Output of a DFT surrogate for materials that may not exist.

Within ML-r²SCAN, amorphous Zr63Al26Li11 oxide (remark: a learned potential made the glass) is found to have an ε(0) of 18.7.
ZnNiPtO4 (space group Imma) was studied in ML-r2SCAN+U, where its G equals 61 GPa.